Estimates, from a fitted model

# ML-estimated energy gap [electron volts]; ML-estimated elastic modulus E [GPa]
AlHo4SbS9 | 2.16 81
Nd0.02La0.98ZnPO | 1.64 115
Yb(BiS2)2 | 0.93 58
Co0.38Ni0.62TiO3 | 2.27 208
TiLi2SeO6 | 3.62 149
In0.14Ga0.86N (P6_3mc, hexagonal) | 2.81 247
BaVZnRhO6 | 1.76 103
TlPrTe2 | 0.94 46.0
BiCdSe3 | 0.94 45.8
AlNaGe3Se8 | 2.43 34.2
FeGe0.05Si3.95As4 | 0.91 153
MnAl2O2N2 | 2.80 212
La3Cd0.02Mg0.98AlS7 | 3.13 77
HgAg6TiSrS7 | 1.43 47.1
Ba0.8Hg0.2S | 2.74 58
PbSbF7 | 5.17 49.5
Co2Ce2Se2O3 (I4/mmm, tetragonal) | 1.44 112
Cu3InS3 | 1.20 60
Cr0.6Fe1.4NiO4 | 1.77 195
CdNaLiSe2 (P-3m1, trigonal) | 2.11 49.0
NaCr0.95Ni0.05Ge2O6 | 3.05 137
CsDyCdS3 (Cmcm) | 3.20 44.4
ReLuBa2O6 | 1.05 188
Gd2Zn6Sn3Ge3As14 | 0.75 88
SnK2N2 | 1.75 67
Ba4AlAgS0.1Te5.9 | 2.00 45.5
Li2Si3Sn0.95Ti0.05O9 | 5.77 141
Zn0.2Cu0.8O | 1.67 101
Li2Nb3.8Ru0.2Se4O19 | 2.81 83
Zr0.05Be0.95Te | 2.50 89
Fe3TeBr11 | 2.17 17.5
Nb6Bi4O21 | 3.02 127